Surrogate-model predictions for real and hypothetical materials (not calculations)

Crystal & Space group & Case & Method & Result \\
\hline
monoclinic SrNaCsP$_{2}$O$_{7}$ & No. 14 & (001)-oriented surface, from the bulk band edges & ML-r²SCAN & IP 5.63 eV \\
monoclinic CrCoTlF$_{6}$ & No. 8 & - & ML-r²SCAN+U+rVV10 & estimated E$_{g}$ 2.94 eV \\